Estimated by a model fitted to DFT

Formula	Space group	Case	Theory	Remark	Result
zinc-blende GaAs	F-43m	F on As's site next to Ti on Ga's site	estimated HSE06	-	fixed-charge binding energy (q = -1) 1.01 eV
polar orthorhombic HfO2	-	substitutional silicon on the oxygen sublattice beside aluminum at a hafnium site	surrogate HSE06	-	stabilization energy of the pair in Al_Hf(-1) + Si_O(+6) → Al_Hf–Si_O(+5) 3.22 eV
cuprite Cu2O	-	Fe substituting for Cu paired with Sr at a Cu site	ML-HSE06	-	neutral complex dissociation energy 0.76 eV
4H-SiC	P63mc	Pt_C-O_i pair	ML-estimated HSE06	shallow levels aren't counted	transition level for -1/-2 relative to the VBM 2.7 eV
rhombohedral LaAlO3	-	one Ga atom in place of a host La atom in the first coordination shell of substitutional Hf on the Al site	ML-HSE06	shallow levels aren't counted	energy of the +3/+2 transition above the valence band top 0.01 eV
zinc-blende GaSb	-	substitutional Re on the Ga sublattice beside In in place of one Ga atom	estimated HSE06	-	binding energy (attraction positive) for In_Ga(0) + Re_Ga(-1) → In_Ga–Re_Ga(-1) 0.05 eV
zinc-blende ZnS	F-43m	Be on Zn's site next to Cd on Zn's site	ML-predicted HSE06	shallow levels aren't counted	location of ε(+1/0) above the valence band edge 0.2 eV
ZnTe	-	C atom at an interstitial site carrying total charge 0, zinc-blende	ML-estimated r2SCAN	-	migration barrier 0.65 eV
InGaZnO4	P2/m	complex of Al substituting for Ga and the Cd-on-In substitution at nearest-neighbour separation, an ordered alloy	ML-predicted HSE06	-	binding energy (positive if they attract) (Al_Ga(0) + Cd_In(+1) → Al_Ga–Cd_In(+1)) 0.04 eV
sinoite (Si2N2O)	-	Re substituting for Si beside Mg in place of one Si atom	ML-estimated HSE06	shallow levels aren't counted	energy of the -2/-3 transition above the valence band top 6.07 eV
Hf0.5Zr0.5O2 in hafnia's polar orthorhombic form, with Hf and Zr in alternate (001) planes	-	+2 state of Te interstitial	surrogate r2SCAN	-	migration energy 1.46 eV
tetragonal SnO	-	complex of the V_Sn defect and Cl substituting for O at nearest-neighbour separation	surrogate HSE06	-	binding energy evaluated at the conduction band's bottom 1.33 eV